Surrogate-model predictions

surrogate r2SCAN+rVV10 run on Cu (110)/TmOI (001) junction (remark: this method failed a lab check: work of separation) finished: work of separation = 0.6 J/m²
surrogate r2SCAN+rVV10 run on Mo(110) on HfSi2(101) (C49 structure) (remark: this method has passed no lab check, and failed one on pairs that react) finished: work of separation = 3.9 J/m²
surrogate r2SCAN+rVV10 run on Cr₃C₂ (001)/HfIr₃ (100) junction finished: work of separation = 6.4 J/m²
surrogate r2SCAN+rVV10 run on P63/mmc Ti3Al(0001) on F-43m ZnSe(110) (remark: this method failed a lab check: work of separation) finished: work of separation = 2.1 J/m²